Machine-learning estimates (not simulated directly):

ML-r2SCAN gives the (010) surface plane of AgBI4 (space group Cmcm, #63) an E_vac − E_VBM of 6.0 eV. ML-r2SCAN+U predicts that CuPtGe2O7 (space group Cmmm, #65) (remark: without LO-TO splitting) has a maximum zone-center phonon frequency (no LO-TO splitting) of 791 1/cm.